Estimated by a model fitted to DFT

cubic HoTe(100)/B35 CoSn(10$\bar{1}$0)
functional: ML-estimated r2SCAN+rVV10
work of separation: 1.77 J/m2

cubic TiW(100) [bcc (100)]/tetragonal Bi$_2$OS$_2$(001)
functional: ML-estimated r2SCAN+rVV10
remark: this method failed a lab check: work of separation
work of separation: 3.17 J/m2

cubic TiN(100)/cotunnite-type BaH$_2$(001)
functional: ML-estimated r2SCAN+rVV10
remark: this method failed a lab check: work of separation
work of separation: 0.76 J/m2

cubic Cu$_3$Au(100)/monoclinic Cu$_6$Sn$_5$(001)
functional: ML-estimated r2SCAN+rVV10
work of separation: 2.63 J/m2

Pm-3n W(100) on F-43m GaAs(100)
functional: ML-estimated r2SCAN+rVV10
remark: this method failed a lab check: work of separation
work of separation: 3.22 J/m2

Fm-3m Ir2P(111) on I-42d CdGeAs2(110)
functional: ML-estimated r2SCAN+rVV10
remark: this method failed a lab check: work of separation
work of separation: 2.16 J/m2

hexagonal CrSb(10$\bar{1}$0)/tetragonal WO$_3$(001)
functional: ML-estimated r2SCAN+rVV10
remark: this method failed a lab check: work of separation
work of separation: 1.14 J/m2

bcc Cr(100)/tetragonal CuGaS$_2$(110)
functional: ML-estimated r2SCAN+rVV10
remark: this method failed a lab check: work of separation
work of separation: 1.95 J/m2

P6/mmm MgB2(0001) on Fm-3m ScSe(100)
functional: ML-estimated r2SCAN+rVV10
work of separation: 3.07 J/m2

Pm-3m TiRu(111) on C2/c BiO2(100)
functional: ML-estimated r2SCAN+rVV10
remark: this method failed a lab check: work of separation
work of separation: 4.63 J/m2

P63/mmc Mg(0001) on C2/m MgV2O6(001)
functional: ML-estimated r2SCAN+rVV10
remark: this method failed a lab check: work of separation
work of separation: 1.2 J/m2

FeB-type TiB(001)/cubic CoCr$_2$O$_4$(100)
functional: ML-estimated r2SCAN+rVV10
remark: this method failed a lab check: work of separation
work of separation: 4.95 J/m2

P63/mmc TiSe(10-10) on P42/mnm MgSb2O6(100)
functional: ML-estimated r2SCAN+rVV10
remark: this method failed a lab check: work of separation
work of separation: 2.15 J/m2

rhombohedral LiPb(01$\bar{1}$2)/trigonal La$_2$O$_3$(01$\bar{1}$1)
functional: ML-estimated r2SCAN+rVV10
remark: this method failed a lab check: work of separation
work of separation: 0.65 J/m2

hexagonal ScTe(10$\bar{1}$3)/rhombohedral Sb$_2$TeSe$_2$(0001)
functional: ML-estimated r2SCAN+rVV10
remark: this method failed a lab check: work of separation
work of separation: 1.36 J/m2

FeB-type TiB(101)/P-Ti$_3$AlC(100)
functional: ML-estimated r2SCAN+rVV10
work of separation: 4.39 J/m2

Os(0001)/YSi(010)
functional: ML-estimated r2SCAN+rVV10
remark: this method has passed no lab check, and failed one on pairs that react
work of separation: 3 J/m2

hexagonal Tc(0001)/rhombohedral MgB$_9$N(10$\bar{1}$1)
functional: ML-estimated r2SCAN+rVV10
remark: this method failed a lab check: work of separation
work of separation: 4.04 J/m2

orthorhombic HfSi(001)/rhombohedral AlF$_3$(11$\bar{2}$0)
functional: ML-estimated r2SCAN+rVV10
remark: this method failed a lab check: work of separation
work of separation: 0.74 J/m2

CrB-type TaB(111)/monoclinic Cu$_6$Sn$_5$(001)
functional: ML-estimated r2SCAN+rVV10
work of separation: 3 J/m2

Pnma LaLuO3(100) on F-43m VFeSb(110)
functional: ML-estimated r2SCAN+rVV10
work of separation: 2.14 J/m2

hexagonal Hf(10$\bar{1}$1)/tetragonal TaO$_2$(101)
functional: ML-estimated r2SCAN+rVV10
work of separation: 2.98 J/m2

A15 Nb$_3$Te(110)/cubic LiZn(110)
functional: ML-estimated r2SCAN+rVV10
work of separation: 2.96 J/m2

Ti(0001)/Si-terminated V$_3$Si(111)
functional: ML-estimated r2SCAN+rVV10
remark: this method has passed no lab check, and failed one on pairs that react
work of separation: 4.35 J/m2

Al(111)/diamond-type C(110)
functional: ML-estimated r2SCAN+rVV10
remark: this method failed its lab check
work of separation: 3.53 J/m2

monoclinic TaSe$_3$(001)/orthorhombic AuSn$_4$(110)
functional: ML-estimated r2SCAN+rVV10
work of separation: 0.55 J/m2

B2 YbIn(110)/hexagonal AuSn(0001)
functional: ML-estimated r2SCAN+rVV10
work of separation: 2.43 J/m2

Pt3Sn(111) on WO2(111) (tugarinovite structure)
functional: ML-estimated r2SCAN+rVV10
remark: this method has passed no lab check, and failed one on pairs that react
work of separation: 1.83 J/m2

hexagonal LaZn$_5$(10$\bar{1}$0)/tetragonal ZnGeAs$_2$(110)
functional: ML-estimated r2SCAN+rVV10
remark: this method failed a lab check: work of separation
work of separation: 2.13 J/m2

Cmcm BaCu4S3(021) on P63/mmc InGaO3(11-20)
functional: ML-estimated r2SCAN+rVV10
work of separation: 1.11 J/m2

β-DyH$_2$(111)/orthorhombic ScGe(111)
functional: ML-estimated r2SCAN+rVV10
work of separation: 1.5 J/m2

Pmmn Cu3Al(100) on Cmc21 WP2(010)
functional: ML-estimated r2SCAN+rVV10
work of separation: 1.93 J/m2